Learned estimates of DFT results for real and hypothetical materials (not simulated directly).

When C₆H₈ClNO₃ in P2₁/c, No. 14 is calculated with ML-r²SCAN+rVV10, the predicted band gap is 3.2 eV.

When the CaPdF₆(12-32)/HfS₃(001) interface, fit 2 is calculated with ML-r²SCAN+rVV10 (remark: this method failed a lab check), the interface separation energy is 0.2 J/m^2.

We ran ML-r²SCAN with HSE06 band edges on LaH2 on AlN(000-1) (remark: this method failed a lab check) and found that its Schottky barrier height for electrons is 2.7 eV.

When Zr3GaC4 in Pm-3m is calculated with ML-r²SCAN, the plasma frequency ωp is 4.6 eV.